# Properties predicted by machine learning for real and hypothetical materials

[an ML model of the study of adsorption in HSE06+D4 (starting from r2SCAN+rVV10's structures)] MgBeS₂(210) surface (No. 33): energy of adsorption of CO from the D4-corrected HSE06 hybrid functional = -0.6 eV
[an ML model of the study of adsorption in HSE06+D4 (starting from r2SCAN's structures)] PuTcB₄(121) surface (No. 55): adsorption energy ΔE_O calculated with HSE06+D4 = -1.9 eV
[ML-RPBE] CaP₂O₆(20-1) surface (No. 12): RPBE ΔE_ads(*H) = 1.6 eV
[ML-RPBE] CuPt₂As₄(20-1) surface (No. 12): RPBE ΔE_ads(*H) = 0.1 eV
[ML-RPBE] Ti₅Ta₇C₈(11-20) surface (No. 160): RPBE ΔE_ads(*N) = -2.5 eV
[an ML model of the study of adsorption in HSE06+D4 (starting from r2SCAN's structures)] Nb₆SiC₄(130) surface (No. 63): adsorption energy ΔE_O calculated with HSE06+D4 = -1.8 eV
[ML-RPBE] NaNO₂(0001) surface (No. 194): RPBE ΔE_ads(*H) = 0.4 eV
[ML-RPBE] ScTh₂Sb(111) surface (No. 63): RPBE ΔE_ads(*S) = -3.4 eV
[ML-RPBE] TaCr₇(100) surface (No. 229): RPBE ΔE_ads(*H) = -0.6 eV
[an ML model of the study of adsorption in HSE06+D4 (starting from r2SCAN+rVV10's structures)] Ac2NNb (R-3m), (0001) surface: energy of adsorption of HCOO from the D4-corrected HSE06 hybrid functional = -3.6 eV
[ML-RPBE] Ca₃Mn₃Ga₂(310) surface (No. 63): RPBE ΔE_ads(*N) = -1.2 eV
[ML-RPBE] LiSnF₅(100) surface (No. 122): RPBE ΔE_ads(*H) = 0.6 eV
[ML-r2SCAN] YNiAu(10-11) surface (No. 189): energy of adsorption of OOH (r²SCAN meta-GGA) = 1.7 eV
[ML-r2SCAN] Co₈ZnSi₂(123) surface (No. 71): energy of sulfur adsorption with the regularized-restored SCAN (r²SCAN) functional = -2.1 eV
[ML-BEEF-vdW, on RPBE's structures] TaPd2 (Cmcm), (131) surface: adsorption energy ΔE_O calculated with the BEEF-vdW functional = -1.7 eV
[ML-RPBE] FeRuSb6 (C2/m), (15-2) surface: DFT-RPBE CO adsorption energy = -1.5 eV